Values estimated by a neural network for known or invented materials:

We ran ML-r2SCAN on Cu2FeTi3Se8 in R-3m and found that its (ρλ)_max (worst transport axis) is 72 ×10⁻¹⁶ Ω m².

We ran ML-r²SCAN+U on Fr2NaCeCl6 in Fm-3m and found that its spacing between the uppermost valence band and the next one of like spin is 2.106 eV.